Estimates, from a fitted model

For each compound: ML-estimated ionization energy IE [electron volts]; ML-estimated atomic volume [Å³]; ML-estimated highest optical mode frequency [cm-1]; ML-estimated heat of formation [eV per atom]; ML-estimated band gap [eV]
C₇ClOF₄ [Pna2₁]: 6.90 13.3 2028 -0.62 2.5
Zn₀.₈Sn₁.₂N₂ [P6₃mc]: 5.69 13.6 704 -0.08 1.4
Al4CdSb4S: 5.38 28 404 -0.38 1.5
CaCrSeF: 4.42 17.7 352 -2.23 1.4
CaFe2Se4: 5.77 23 290 -0.85 0.58
Fe₄Si₃F₂₀: 7.29 11.9 780 -3.00 4.7
GeCl₂: 7.17 26 310 -0.91 4.1
ZrS₁.₃Se₀.₇ [P3̄m1]: 6.61 24 326 -1.69 1.5
CaSnH₅Br₃N₂: 6.09 18.0 2386 -0.85 3.2
CaHg₂P₂: 4.99 22 286 -0.49 0.9
Cs₇Bi₄Cl₁₉: 6.99 34 281 -1.67 3.2
Cs2MnI4: 5.73 47 153 -1.39 3.8
Sr₂ZnP₂: 3.70 25 294 -1.04 1.7
GeH₆CBr₃N: 6.24 16.2 2885 -0.43 2.8
GeH₅CI₃N₂: 5.56 20 2761 -0.29 1.8
Li₁.₀₈As₀.₄Se₁.₉₂: 5.83 23 391 -0.69 1.6
CsK₂As [Fm3̄m]: 1.93 36 120 -0.49 1.0
Cs₃Sb₂I₆.₇₅F₂.₂₅: 5.81 40 291 -1.37 2.1
SeO: 7.29 18.8 676 -0.55 3.1
Yb₂MgI₈: 6.10 40 212 -1.44 2.7
CH6NPdBr3: 6.08 15.0 2996 -0.40 2.1
RbAg₂Sb: 3.38 28 169 -0.24 0.8
Rb₃As₂I₉ [P3̄m1]: 5.72 42 194 -0.83 2.0
As₂Se₅: 5.64 27 300 -0.08 1.8